Estimates from a network trained on simulations for materials that may not exist:

PtGa4Al (P-6m2), (21-31) surface
functional: ML-r²SCAN
E_surf: 0.82 J m-2

amorphous Si15S70Se15
functional: ML-HSE
remark: a learned potential made the glass
predicted Eg excluding tail states: 3.12 eV

InP/AlAs0.4375Sb0.5625 on In0.75Al0.25As(001)
functional: ML-HSE06 with spin–orbit coupling
remark: this method failed a lab check
barrier height for holes going from the first layer to the second layer: -0.37 eV

trigonal Hf2Sb4Te3As5 (P-3m1, no. 164)
functional: ML-r2SCAN+rVV10
shear modulus of elasticity: 22.3 GPa

W2C(101) (ζ-Fe2N structure)–In(101) interface
functional: ML-r2SCAN+rVV10
remark: this method failed a lab check
separation work: 2.46 J m-2

monoclinic LiCa2PuS6 (C2/m, no. 12)
functional: ML-r²SCAN
electron effective mass m*: 8.9 m₀

amorphous Ge27Ga16In6Se51
functional: ML-HSE
remark: a learned potential made the glass
predicted Eg excluding tail states: 1.99 eV

orthorhombic Fe5Co6Si (Immm, no. 71)
functional: ML-r²SCAN
free-carrier plasma frequency: 5.50 eV

body-centered cubic molybdenum, Ga in dilute solid solution
functional: ML-r²SCAN
impurity solution energy relative to its pure element: -0.22 eV

trigonal Ti2Nb3ZnCN (P-31m, no. 162)
functional: ML-r²SCAN
predicted band gap Eg: 0.00 eV

amorphous Si79B10Ca8Zr3 oxynitride with 45% N
functional: ML-r2SCAN+rVV10
remark: a learned potential made the glass
density ρ: 2.73 g/cm³

trigonal NaBeCrF6 (P-31c, no. 163)
functional: ML-r2SCAN+U
predicted band gap Eg: 4.18 eV

monoclinic In8Sn3GeSe4 (Pm, no. 6)
functional: ML-QSGW
predicted band gap Eg: 0.51 eV

tetragonal BaLa2ZnO5 (I4/mcm, no. 140), substitutional Li on the Zn site (Li_{Zn}), defect formation energy minimized over growth conditions
functional: ML-r2SCAN with HSE06 band edges
remark: further charges may be stable
formation energy with the Fermi level at midgap: -0.84 eV

bcc tantalum metal, Mo in dilute solid solution
functional: ML-r²SCAN
impurity solution energy relative to its pure element: -0.34 eV

cubic Li4As2RhAu (F-43m, no. 216), (110) facet
functional: ML-r²SCAN
work function Φ: 3.67 eV